- Bi2Zr4O11 (C2/m, monoclinic), Bi/Zr site exchange, charge: 0: ML-r²SCAN formation energy of a pair of neighbouring anti-site defects 1.8 eV
- BaZnSnPd2S5 (C2, monoclinic), Sn/Pd site exchange, charge: 0: ML-r²SCAN formation energy of a pair of neighbouring anti-site defects 1.4 eV